Surrogate-model predictions for known or invented materials.

Rb2KTaS4 (Fddd) was studied in ML-GW (G0W0 from HSE06), where its estimated bandgap energy equals 4.97 eV. Within ML-HSE06, AlSCl (P213) is found to have an estimated bandgap energy of 5.31 eV. Within ML-HSE06, YAg2Zn2V3O12 (I41/acd) is found to have an estimated bandgap energy of 3.46 eV. Within ML-HSE06, BiSb7Se12 (C2/m) is found to have an estimated bandgap energy of 0.65 eV.